{"formula": "orthorhombic SrSnO3 (010)/tetragonal MoO3 (001) heterojunction", "xc": "ML-r2SCAN+rVV10 with HSE06 band edges", "valence band offset Ev(SrSnO3) − Ev(MoO3) [eV]": 0.85}
{"formula": "Ca6OSi2 (001) surface", "sg": "P2_1/c", "case": "from the bulk band edges", "xc": "ML-r2SCAN", "ionization potential [eV]": 2.69}
{"formula": "a-Co65Y18Na12Si5 (at.%)", "xc": "ML-r2SCAN", "remark": "a learned potential made the glass; the modulus is about 15% above a fully relaxed glass's", "Young's modulus E [GPa]": 71}
{"formula": "lanthanum manganese carbide (LaMn5C6)", "sg": "P2_1", "xc": "ML-r2SCAN", "modulus of elasticity in shear [GPa]": 82}
{"formula": "Al3BC3", "sg": "Pnma", "case": "neutral missing Al atom (VAl), aluminum chemical potential at its upper limit", "xc": "ML-r2SCAN", "formation energy E_f [eV]": 5.29}
{"formula": "lithium niobium oxide (LiNbO3)", "sg": "C2/c", "xc": "ML-r2SCAN+U", "remark": "without LO-TO splitting", "highest phonon wavenumber at q = 0 (without LO–TO splitting) [cm^-1]": 886}
{"formula": "GeHfO8Ti2", "sg": "Cmcm", "xc": "ML-r2SCAN", "bulk modulus [GPa]": 232}
{"formula": "AlTiSb2", "sg": "P4/mmm", "xc": "ML-r2SCAN", "average linear thermal expansivity at room temperature [ppm/K]": 15.8}
{"formula": "B2Co3V", "sg": "R-3m", "xc": "ML-r2SCAN", "bulk modulus [GPa]": 270}
{"formula": "non-crystalline MgO–SiO2–La2O3 (75.7 mol% MgO, 16.2 mol% SiO2, 8.1 mol% La2O3)", "xc": "ML-r2SCAN", "remark": "a learned potential made the glass", "total dielectric constant (electronic + ionic)": 12.2}
{"formula": "La2Co2Zn intermetallic", "sg": "C2/c", "case": "Co_Zn + Zn_Co antisite pair, charge: 0", "xc": "ML-r2SCAN", "defect formation energy E_form of a closely spaced antisite pair [eV]": 0.44}
{"formula": "(NH4)3CsMg4Br12", "sg": "P1", "xc": "ML-HSE06", "estimated band gap [eV]": 5.24}
{"formula": "C3N13O4Tl6", "sg": "P-1", "xc": "ML-r2SCAN+rVV10", "mh* [m0]": 4.4}
{"formula": "non-crystalline Al2O3–La2O3–TiO2–Y2O3 (31.4 mol% Al2O3, 30.5 mol% La2O3, 30.5 mol% TiO2, 7.6 mol% Y2O3)", "xc": "ML-r2SCAN+rVV10", "remark": "a learned potential made the glass", "ρ [g cm⁻³]": 4.81}
{"formula": "AuPS4", "sg": "P-1", "case": "H interstitial defect (H_{i}), in the growth regime where the defect forms most readily", "xc": "ML-r2SCAN+rVV10 with HSE06 band edges", "remark": "further charges may be stable", "defect formation energy E^f for a mid-gap Fermi level [eV]": 1.15}
{"formula": "lead silver sulfide (Pb3Ag2S4)", "sg": "C2/m", "xc": "ML-r2SCAN and r2SCAN+rVV10", "static dielectric constant κ": 60.1}
{"formula": "gallium sulfide (Ga2S3)", "sg": "C2/m", "xc": "ML-HSE06", "estimated band gap [eV]": 2.31}
{"formula": "platinum gold silicide (Pt2AuSi4)", "sg": "R-3m", "case": "(0001) surface", "xc": "ML-r2SCAN", "vacuum work function [eV]": 4.61}
{"formula": "amorphous As22S45Se33", "xc": "ML-r2SCAN+rVV10", "remark": "a learned potential made the glass", "ρ [g cm⁻³]": 3.35}
{"formula": "tetragonal HgCdTe2 (100) [zincblende (110)]/perovskite CaSnO3 (100) heterojunction", "xc": "ML-r2SCAN+rVV10 with HSE06 band edges", "valence band offset Ev(HgCdTe2) − Ev(CaSnO3) [eV]": 2.81}
{"formula": "C5H9NO4", "sg": "Ibam", "case": "Be incorporated on the C sublattice (BeC), in the growth regime where the defect forms most readily", "xc": "ML-r2SCAN with HSE06 band edges", "remark": "further charges may be stable", "defect formation energy E^f for a mid-gap Fermi level [eV]": 2.38}
{"formula": "Sc4PdCu3 intermetallic", "sg": "Pmm2", "xc": "ML-r2SCAN", "E_form [eV atom⁻¹]": -0.40}
{"formula": "CdGe2P4Zn", "sg": "I-4", "case": "In incorporated on the Cd sublattice (InCd), in the growth regime where the defect forms most readily", "xc": "ML-r2SCAN with HSE06 band edges", "remark": "further charges may be stable", "defect formation energy E^f for a mid-gap Fermi level [eV]": 0.18}
{"formula": "junction between AlAsP (P fraction 0.0625) and SiGe (Ge fraction 0.9375) on a (001) Ge substrate", "xc": "ML-HSE06 + spin-orbit coupling", "remark": "this method failed a lab check", "conduction band offset Ec(Si0.0625Ge0.9375) − Ec(AlAs0.9375P0.0625) [eV]": 0.06}